| formula | space group | case | functional | remark | result |
|---|---|---|---|---|---|
| amorphous Al$_2$O$_3$-La$_2$O$_3$-SiO$_2$ (molar ratio 35:31.7:33.3) | - | - | ML-HSE | a learned potential made the glass | predicted gap with tail states 5.45 eV |
| Sc$_2$ZrSi$_2$ | P4/mbm | - | ML-GGA-PBEsol | - | predicted band gap 0.00 eV |
| BaYNi2Sb4 | Amm2 | - | ML-r²SCAN | - | predicted band gap 0.00 eV |
| Ba$_6$Ca$_{20}$FeO$_{26}$ | I4mm | - | ML-r²SCAN | - | electronic permittivity by r2SCAN 3.92 |
| BeCu/Si(111) | - | - | ML-r²SCAN with HSE06 band edges | this method failed a lab check | electron barrier 0.58 eV |
| amorphous Si$_{0.47}$Al$_{0.32}$Ta$_{0.21}$O$_{0.99}$N$_{0.63}$ | - | - | an ML model of a learned potential | - | density 4.16 g/cm³ |
| SrB2O4 | R3c | - | ML-HSE | - | electronic permittivity 2.48 |
| β-(Al$_{0.375}$Ga$_{0.625}$)$_2$O$_3$–β-Al$_{0.5}$In$_{0.25}$Ga$_{1.25}$O$_3$ heterointerface, (010) orientation, at the in-plane lattice constant of β-Al$_{0.25}$Ga$_{1.75}$O$_3$ | - | - | an ML model of a dielectric-dependent hybrid + SOC | this method failed a lab check | hole barrier from the first layer into the second -0.09 eV |
| GdB$_6$/CdZnTe$_2$(001) | - | - | ML-r²SCAN with HSE06 band edges | this method failed a lab check; 4f levels left out | electron barrier 0.47 eV |
| tetragonal BaSrTi$_2$O$_6$(110) [perovskite (100)]/monoclinic Sb$_2$AsS$_2$(20-1) | - | - | ML-r²SCAN+rVV10 | this method failed a lab check | work of separation 0.59 J/m² |
| Ba$_3$ScBi$_3$ | Cmce | Cu substituting for Sc | an ML model of the study of a defect (r²SCAN+rVV10, against HSE06's band edges) | further charges may be stable | defect's formation energy in mid-gap, under the growth that favours it 1.21 eV |
| tetragonal LaSF(101)/cubic SrTiO$_3$(100) junction, coincidence cell 2 | - | - | ML-r²SCAN+rVV10 with HSE06 band edges | - | valence offset (film less substrate) 0.90 eV |
| Ni$_4$CuPt$_3$ | P4mm | (001) slab | an ML model of the study of adsorption in HSE06 (starting from r²SCAN's structures) | - | adsorption energy of S by HSE06 -1.63 eV |
| aluminium trifluoride (AlF$_3$) | C2/m | (11-1) slab | ML-r²SCAN | - | surface energy 0.82 J/m2 |
| Sc$_5$Sn$_3$/3C-SiC(100) | - | - | ML-r²SCAN with HSE06 band edges | this method failed a lab check | electron barrier 0.28 eV |
| AlGaSb (18.75% Al)–InGaSb (50% In) heterointerface, (001) orientation, at the in-plane lattice constant of GaSb | - | - | ML-HSE06 + SOC | this method failed a lab check | electron barrier from the first layer into the second -0.25 eV |
| Ti$_7$Cd$_2$CoSn$_2$C$_4$ | Cm | - | ML-r²SCAN | - | shear modulus 82 GPa |
| KAc$_3$Sb$_2$Te$_2$ | R-3m | (0001) slab | ML-r²SCAN+rVV10 | - | ionization energy 1.98 eV |
| SrGe(BO3)2 | P21 | - | ML-HSE | - | predicted band gap 6.30 eV |
| cubic Na$_3$OCl(100)/orthorhombic PtO$_2$(100) junction, coincidence cell 2 | - | - | ML-r²SCAN+rVV10 with HSE06 band edges | - | valence offset (film less substrate) -0.60 eV |
| Ca$_4$AsNS | Cmcm | neutral vacant N site, N-rich | ML-r²SCAN+rVV10 | - | formation energy 3.45 eV |
| SrAg6Ga4 | P-6m2 | - | ML-r²SCAN | - | plasma frequency 5.55 eV |
| TiBiAl$_2$ | Fm-3m | - | ML-r²SCAN | - | predicted band gap 0.00 eV |
| Ni$_2$CoGa | F-43m | - | ML-r²SCAN | - | formation energy -0.17 eV/atom |
| single-layer h-BN/TaC(100) | - | - | ML-r²SCAN+rVV10 with HSE06 band edges | this method failed a lab check | electron barrier 2.00 eV |
| GaAsP (68.75% P)–In$_{0.5}$Al$_{0.5}$As$_{0.625}$P$_{0.375}$ heterointerface, (001) orientation, at the in-plane lattice constant of AlAs | - | - | ML-HSE06 + SOC | this method failed a lab check | hole barrier from the first layer into the second 0.15 eV |
| CsLaS$_2$ | P6$_3$/mmc | - | ML-r²SCAN+rVV10 | - | shear modulus 22.0 GPa |
| Sc8C5 | C2/m | - | ML-r²SCAN | - | predicted band gap 0.00 eV |
| AlNbN$_2$ | P6$_3$mc | - | ML-r²SCAN | - | shear modulus 160 GPa |
| Rh2Zn2Ge | P4/mbm | - | ML-r²SCAN | - | plasma frequency 4.96 eV |
| zinc tetraphosphide (ZnP$_4$) | P4$_1$2$_1$2 | Si substituting for P | ML-DD-RSH-CAM | further charges may be stable | transition level above valence band (0/-1) 0.02 eV |
| K$_3$CrH$_6$ | Fm-3m | - | ML-r²SCAN+U | - | hole mass 41 m_e |